The following values are all machine-learning estimates of the named functional's results, rather than calculations or measurements. Some random noise has been added.

Based on ML-r2SCAN, the best-site segregation energy (interface minus semiconductor interior) for the Pt interstitial at the junction of Hf5Si3 and Si (111) (remark: an idealized interface) is estimated at -2.22 eV.
The table lists the ML-r2SCAN segregation energy for Te substituting for Si at an interface site in the ErSi (CrB type)/Si (110) stack (remark: an idealized interface) as -1.8 eV.
For the interface segregation energy (referenced to the dopant inside the semiconductor, negative if the best interface site attracts it) for an extra Au atom between lattice sites at the plane of contact between Ta2Co and Si (111) (remark: an idealized interface), the ML-r2SCAN value is -2.9 eV.
The predicted interface segregation energy (lowest-energy interface site minus semiconductor bulk site) for a substitutional B atom located at the SiGe (110)/SrSi boundary (remark: an idealized interface), using ML-r2SCAN, is -0.8 eV.
The interfacial segregation energy for a single Ga atom replacing Ge at the junction of Sn (white tin) and Ge (111) (remark: an idealized interface), according to ML-r2SCAN, is -0.09 eV.
With the ML-r2SCAN functional, the solute segregation energy (energy with the dopant at its preferred interface site less that with it in the semiconductor) for interstitial Zn at the interface between ScRu (relaxed from COD 1523180) and Ge (001) (remark: an idealized interface) works out to about -2.2 eV.
[ML-r2SCAN] The dopant segregation energy (best interface site relative to the semiconductor interior, negative if the interface is preferred) for interstitial Na in the interfacial region of Sb/Si (111) (remark: an idealized interface) is -2.48 eV.
If ML-r2SCAN is used for one S atom in an interstitial position at an interface site in the Yb/SiGe (001) stack (remark: an idealized interface), the resulting segregation energy is -7.0 eV.
For a system consisting of an extra Zr atom between lattice sites at the amorphous La0.8Si0.2O1.6/Si (001) interface (remark: an idealized interface; a learned potential made the glass), the ML-r2SCAN interface segregation energy (referenced to the dopant inside the semiconductor, negative if the best interface site attracts it) is -0.41 eV.
Method: ML-r2SCAN; property: interfacial segregation energy; structure: Te on the Si sublattice sitting between the amorphous Y2O3 film and the Si (001) surface (remark: an idealized interface; a learned potential made the glass); value: -0.23 eV.
The ML-r2SCAN value of the segregation energy (dopant energy at the best interface site minus that inside the semiconductor) for the W interstitial at the Si (110) face beneath a layer of Cr3Si (A15) (remark: an idealized interface) is -2.89 eV.
Question: For Mn at an interstitial site at the interface of Ge (001) with an overlayer of TiSi2 (remark: an idealized interface), what is the dopant segregation energy (best interface site relative to the semiconductor interior, negative if the interface is preferred) in ML-r2SCAN? Answer: about -2.8 eV.
ML-r2SCAN puts the dopant segregation energy (positive if the dopant prefers the semiconductor interior to every interface site) for Bi at a site normally held by Si at the plane of contact between Sc3Si5 and SiGe (110) (remark: an idealized interface) at -1.8 eV.
The value we adopt for the ML-r2SCAN segregation energy per dopant atom of the S_Ge substitutional defect at the buried interface of Mo2N (relaxed from COD 1541975)-covered Ge (001) (remark: an idealized interface) is about -1.9 eV.
For substitutional C on the Si site at the boundary between Si (110) and a film of ScGa3 (relaxed from COD 1523115) (remark: an idealized interface), the interfacial segregation energy at the ML-r2SCAN level of theory is about -1.2 eV.
